Surrogate-model predictions

With ML-r²SCAN+rVV10, we obtain for Pm-3n V3Ge(110) on Fm-3m Al(110) a W$_{sep}$ of 4.53 J/m².

Calculations on P6/mmm titanium diboride (0001) on a 6H silicon carbide (0001)A substrate with ML-r²SCAN+rVV10 (remark: this method failed a lab check: work of separation) yield a W$_{sep}$ of 5.45 J/m².

Calculations on P-6m2 zirconium monotelluride (10-11) on a P6$_3$/mcm Hf$_5$Ge$_3$(0001) substrate with ML-r²SCAN+rVV10 yield a W$_{sep}$ of 2.39 J/m².

Calculations on Fm-3m actinium(110) on a R-3 Mo$_3$Te$_4$(01-12) substrate with ML-r²SCAN+rVV10 yield a W$_{sep}$ of 1.72 J/m².

With ML-r²SCAN+rVV10, we obtain for Pt(001) on ZnF2(110) (rutile structure) (remark: this method failed a lab check: a work of adhesion's change between two substrates) a W$_{sep}$ of 0.63 J/m².

Calculations on Fd-3m YPt$_2$(110) on a P4/mmm iron platinum (001) substrate with ML-r²SCAN+rVV10 yield a W$_{sep}$ of 3.56 J/m².

Calculations on P4$_2$/nmc zirconia(101) on a P-3m1 CaCd$_2$P$_2$(0001) substrate with ML-r²SCAN+rVV10 yield a W$_{sep}$ of 0.73 J/m².

With ML-r²SCAN+rVV10, we obtain for P6/mmm YGa$_2$(10-11) on a Fddd silver sulfate (011) substrate (remark: this method failed a lab check: work of separation) a W$_{sep}$ of 1.81 J/m².

With ML-r²SCAN+rVV10, we obtain for P4/mmm MnPt(101) on P63/mmc Nb2AlC(0001) a W$_{sep}$ of 4.4 J/m².

Calculations on Fm-3m dirhodium phosphide (100) on a R-3m LiPb(10-11) substrate with ML-r²SCAN+rVV10 yield a W$_{sep}$ of 2.73 J/m².

With ML-r²SCAN+rVV10, we obtain for P6$_3$/mmc thallium(0001) on a Pnnm Zr$_2$Se(010) substrate a W$_{sep}$ of 1.68 J/m².

With ML-r²SCAN+rVV10, we obtain for the KI (110) (Fm-3m)/Ag2BaSnSe4 (001) (I222) interface a W$_{sep}$ of 0.36 J/m².

Calculations on Im-3m niobium(100) on a Pm-3m TmTl(110) substrate with ML-r²SCAN+rVV10 yield a W$_{sep}$ of 2.71 J/m².

Calculations on P6$_3$mc zinc oxide (10-10) on a Pnma lanthanum lutetium oxide (111) substrate with ML-r²SCAN+rVV10 yield a W$_{sep}$ of 1.28 J/m².

Calculations on ruthenium(0001)/tungsten monoboride (110) (α-MoB structure) with ML-r²SCAN+rVV10 (remark: this method has passed no lab check, and failed one on pairs that react) yield a W$_{sep}$ of 4.72 J/m².

Calculations on Pmmn Ag3Sn(100) on Fm-3m Pb(111) with ML-r²SCAN+rVV10 yield a W$_{sep}$ of 1.3 J/m².

Calculations on Pm-3m ThRh$_3$(111) on a Cmcm V$_2$B$_3$(010) substrate with ML-r²SCAN+rVV10 yield a W$_{sep}$ of 4.33 J/m².

With ML-r²SCAN+rVV10, we obtain for R-3c titanium(III) oxide (11-20) on a Fm-3m potassium bromide (110) substrate (remark: this method failed a lab check: work of separation) a W$_{sep}$ of 0.44 J/m².

With ML-r²SCAN+rVV10, we obtain for P6/mmm magnesium diboride (0001) on a Pnma platinum silicide (011) substrate a W$_{sep}$ of 2.82 J/m².

Calculations on Pnma tin selenide (100) on a R-3m RbLuSe$_2$(11-20) substrate with ML-r²SCAN+rVV10 yield a W$_{sep}$ of 0.43 J/m².

With ML-r²SCAN+rVV10, we obtain for Cmcm Fe$_3$Al$_2$Si$_4$(010) on a R-3 magnesium titanate (01-12) substrate (remark: this method failed a lab check: work of separation) a W$_{sep}$ of 1.7 J/m².

Calculations on Pm-3n Nb$_3$Te(110) on a P6$_3$/mmc Ta$_4$AlC$_3$(0001) substrate with ML-r²SCAN+rVV10 yield a W$_{sep}$ of 4.36 J/m².

Calculations on Fm-3m PtSn$_2$(111) on a Fd-3m HfMo$_2$(111) substrate with ML-r²SCAN+rVV10 yield a W$_{sep}$ of 3.3 J/m².

Calculations on Fm-3m LaMg$_3$(111) on a Fm-3m Co$_2$MnSi(111) substrate with ML-r²SCAN+rVV10 yield a W$_{sep}$ of 3.23 J/m².